# A fitted model's guesses (not first-principles results)

the β-Ga2O3(100)/NiP3 interface was studied in ML-r2SCAN with HSE06 band edges (remark: this method failed a lab check), where its electron injection barrier equals 1.05 eV.
Within ML-r2SCAN with HSE06 band edges, the Si(100)/RuB2 interface, with As segregation (remark: this method failed a lab check) is found to have an electron injection barrier of 0.39 eV.
Within ML-r2SCAN with HSE06 band edges, Ta2AlC on InP(001) (remark: this method failed a lab check) is found to have an electron injection barrier of 0.20 eV.
Within ML-r2SCAN with HSE06 band edges, ZrCr2 on InGaP2(001) (remark: this method failed a lab check) is found to have an electron injection barrier of 0.72 eV.
Within ML-r2SCAN with HSE06 band edges, the AlGaN2(10-10)/ZrSi2 interface (remark: this method failed a lab check) is found to have an electron injection barrier of 1.49 eV.
AuGa2 on Si(001) was studied in ML-r2SCAN with HSE06 band edges (remark: this method failed a lab check), where its electron injection barrier equals 0.69 eV.
the SiGe(110)/ScGa2 interface was studied in ML-r2SCAN with HSE06 band edges (remark: this method failed a lab check), where its electron injection barrier equals 0.53 eV.
the AlGaSb2(001)/TiCu2Al interface was studied in ML-r2SCAN with HSE06 band edges (remark: this method failed a lab check), where its electron injection barrier equals 0.36 eV.
the β-Ga2O3(100)/IrGe interface was studied in ML-r2SCAN with HSE06 band edges (remark: this method failed a lab check), where its electron injection barrier equals 0.59 eV.
Within ML-r2SCAN with HSE06 band edges, the AlGaN2(0001)/TaPd2 interface (remark: this method failed a lab check) is found to have an electron injection barrier of 1.40 eV.
Within ML-r2SCAN with HSE06 band edges, ScIr on H-terminated diamond(111) (remark: this method failed a lab check) is found to have an electron injection barrier of 4.38 eV.
the N-terminated diamond(110)/YB2 interface was studied in ML-r2SCAN with HSE06 band edges (remark: this method failed a lab check), where its electron injection barrier equals 2.56 eV.
the AlAs(110)/ScRe2 interface was studied in ML-r2SCAN with HSE06 band edges (remark: this method failed a lab check), where its electron injection barrier equals 0.57 eV.
the AlGaN2(10-10)/MgAg interface was studied in ML-r2SCAN with HSE06 band edges (remark: this method failed a lab check), where its electron injection barrier equals 2.07 eV.
the ZnO(0001)/YB2 interface was studied in ML-r2SCAN with HSE06 band edges (remark: this method failed a lab check), where its electron injection barrier equals -0.43 eV.
the CdZnTe2(001)/PtCoO2 interface was studied in ML-r2SCAN with HSE06 band edges (remark: this method failed a lab check), where its electron injection barrier equals 1.01 eV.